Estimated by a model fitted to DFT

[ML-predicted HSE06] o-hafnium oxide (Pca21, orthorhombic), Sn(Hf)-V(O) complex (remark: shallow levels aren't counted): E(-/0) - E_VBM = 4.76 eV
[ML-HSE06] diamond cubic silicon (Fd-3m, cubic), Ag(Si)-K(i) complex (remark: shallow levels aren't counted): E(0/+) - E_VBM = 0.37 eV